Surrogate-model predictions for real and hypothetical materials (not calculations)

ML-r2SCAN shifted to the HSE06 gap + SOC run on rhombohedral CsAtF2 (R-3m) finished: onset of direct absorption at 10 per μm = 6.02 eV
ML-r2SCAN shifted to the HSE06 gap run on tetragonal Cr2Si3 (P-4c2) finished: onset of direct absorption at 10 per μm = 1.45 eV